- GaBe2LiO4 in I-42m, tetragonal: ML-r2SCAN bulk modulus 163 GPa
- ZrHf3As2P2 in P3m1, trigonal: ML-r2SCAN plasma frequency 2.95 eV
- a-Se57Te37Mo6: ML-r2SCAN+rVV10 (remark: a learned potential made the glass) Young's modulus 16.9 GPa
- TaB(111) (CrB type) covered by Ru(0001): ML-r2SCAN+rVV10 (remark: this method failed a lab check) work of separation 5.34 J/m²
- Fe6CuAlC in F-43m, (110) surface: ML-RPBE adsorption energy of H by RPBE -0.52 eV
- VAlLaSrO6 in Cmmm, orthorhombic, O vacancy defect (Va_O), Δμ at the growth limit of lowest defect ΔH_f: ML-r2SCAN with HSE06 band edges (remark: further charges may be stable) formation energy with Fermi level in mid gap -0.02 eV
- Cu2NbTi in P4mm, tetragonal: ML-r2SCAN phonon-limited resistivity at 300 K 21.9 μΩ cm
- a-HfO2-SiO2-Al2O3-ZrO2 (molar ratio 85.6:6.2:3.1:5.2): ML-r2SCAN+rVV10 (remark: a learned potential made the glass) density 8.60 g/cm³
- Sn2Zn2AsP3 in C2, monoclinic: ML-r2SCAN mean lattice thermal conductivity with one isotope of each element at 300 K by the Boltzmann equation in r2SCAN 28.8 W/(m K)
- ZrHf4Mg2 in Cmmm, orthorhombic: ML-r2SCAN plasma frequency 3.31 eV
- (01-12)-oriented AuPtPd2Ba6 surface in R3, rhombohedral: ML-r2SCAN work function 2.26 eV
- a-Ho0.8Sm0.2O1.38Sc0.35 on top of 4H-SiC: ML-r2SCAN with hybrid band edges (remark: a learned potential made the glass; this method failed a lab check; 4f levels left out) electron barrier -0.22 eV
- In5Bi3 in R-3m, rhombohedral: ML-r2SCAN predicted band gap 0.00 eV
- amorphous Hf90Lu10 oxynitride with 14% N: ML-r2SCAN+rVV10 (remark: a learned potential made the glass) density 9.68 g/cm³
- amorphous Ta62Ir31Zr7 alloy: ML-r2SCAN (remark: a learned potential made the glass; the modulus is about 15% above a fully relaxed glass's) Young's modulus 159 GPa
- Ge/MgSe on GaAs(001): ML-HSE06 with spin–orbit coupling (remark: this method failed a lab check) electron barrier from the first layer into the second 0.34 eV